The following values are all machine-learning estimates of the named functional's results, rather than calculations or measurements. Some random noise has been added.

At the ML-r2SCAN level, the impurity-modified work of separation for Ru(0001) on Ti-ended PbTiO3(100) (tetragonal perovskite structure) with F at 0.80 monolayer coverage where the two meet (remark: not checked against measurements) is 0.8 J/m2.
The ML-r2SCAN+rVV10 result for the relaxed interfacial work of separation of Cu(001) on W2C(111) (ζ-Fe2N structure) with C at an areal density of 6.1 nm^-2 between them (remark: this method has passed no lab check, and failed one on pairs that react) is 2.7 J/m².
Using ML-r2SCAN, we find that the relaxed work of separation for the Sn(100)-on-delafossite-type PdCoO2(01-12) interface carrying B at 3.9 atoms per nm² (remark: not checked against measurements) is about 0.79 J/m².
With exchange and correlation described by ML-r2SCAN, the work of separation for Sc(0001)/spinel-type MgAl2O4(001) with 7.7 atoms of O per square nanometre between film and substrate (remark: not checked against measurements) is 0.9 J/m².
Within the ML-r2SCAN approximation, the work of separation after relaxation for the interface between Ag(111) and ζ-Fe2N-type W2C(111) containing F at a coverage of 0.54 ML (remark: not checked against measurements) takes the value about 0.4 J/m2.
The ML-r2SCAN+rVV10 prediction for the work of separation of Rh(111) in contact with Ti-ended 312 MAX-type Ti3SiC2(0001) across an interface containing N at a coverage of 0.22 ML (remark: this method has passed no lab check, and failed one on pairs that react) is 4.5 J/m².
At the ML-r2SCAN+rVV10 level, the work of separation for the interface between Re(0001) and MoC(10-10) (tungsten carbide structure) containing C at 9.8 atoms per nm² (remark: this method has passed no lab check, and failed one on pairs that react) is about 3.9 J/m2.
For the TiN(001)/fluorite-type NiSi2(110) boundary decorated with 6.1e14 atoms/cm² of N (remark: not checked against measurements), ML-r2SCAN gives the interfacial work of separation as 1.1 J/m2.
As for Pt(111) bonded to Ga-ended 211 MAX-type Ti2GaC(0001) with a sheet density of 1.4e15 Si atoms per cm² in between (remark: not checked against measurements), the relaxed separation work with ML-r2SCAN comes out at 1.7 J/m2.
Q: What is the ML-r2SCAN relaxed separation work for Ta(110) on MgO(110) (rock salt structure) with S at a coverage of 1 ML trapped beneath the film (remark: not checked against measurements)? A: 0.56 J/m².
ML-r2SCAN predicts the relaxed work of separation (impurity left on the energetically preferred surface) for the interface between Nb(110) and rock salt-type TiN(001) containing 3.4e14 H atoms per square centimetre (remark: not checked against measurements) to be about 1.8 J/m2.
ML-r2SCAN+rVV10 predicts the interfacial work of separation (both surfaces relaxed, impurity retained by the one that binds it more strongly) for Ag(111) on LaOBr(001) (matlockite structure) with H impurities at 2.9e14 cm⁻² trapped beneath the film (remark: this method failed a lab check: a work of adhesion's change between two substrates) to be about 0.28 J/m².
When a layer of Au(111) on a substrate of BaO-ended BaZrO3(001) (cubic perovskite structure) with Cl at 2.3 atoms per nm² sandwiched between them (remark: this method failed a lab check: a work of adhesion's change between two substrates) is treated with ML-r2SCAN+rVV10, the relaxed work of separation (impurity left on the energetically preferred surface) is 0.60 J/m².
The ML-r2SCAN prediction for the work of separation (relaxed, with the impurity staying on whichever surface gives the lower energy) of the interface between RuAl(110) and CrB-type NbB(111) containing 8.1e14 atoms/cm² of O (remark: not checked against measurements) is 1.9 J/m2.
The entry for the Co(0001)/SiO2(101) (α-cristobalite structure) interface after the addition of Si at a coverage of 0.12 ML (remark: not checked against measurements) records the ML-r2SCAN relaxed work of separation (cost per unit area of detaching the film, with the impurity on the more favourable face) as 0.03 J/m².
